Task: estimate the ML-DFT (r2SCAN) result for the Ca–Si exchange defect in CaSiO₃ (space group Pbca, #61) (charge: 0).
Answer: formation energy of a pair of neighbouring anti-site defects 4.73 eV

Task: estimate the ML-r2SCAN+rVV10 result for the Nb–W exchange defect in KNbW₆S₁₄ (space group P6̄, #174) (charge: 0).
Answer: formation energy of a pair of neighbouring anti-site defects 0.12 eV

Q: What does ML-DFT (r2SCAN) give for the Ge–Ti exchange defect in TiNb₂Ge₂ (space group P4/mbm, #127) (charge: 0)?
A: The formation energy of a pair of neighbouring anti-site defects is 3.45 eV.

Task: estimate the ML-DFT (r2SCAN) result for the Co–Zr exchange defect in CoZr₆N₄ (space group P3̄, #147) (charge: 0).
Answer: formation energy of a pair of neighbouring anti-site defects 3.56 eV